Surrogate-model predictions

Substitutional P on the Hf sublattice beside Ca replacing a Hf atom in monoclinic HfO2 was studied in ML-predicted HSE06 (remark: shallow levels aren't counted), where its -1/-3 ionization level above the VBM equals 4.51 eV.
Pt replacing a Si atom beside Au substituting for C in 4H-SiC was studied in ML-estimated HSE06 (remark: shallow levels aren't counted), where its ε(0/-1) referenced to the valence band edge equals 1.33 eV.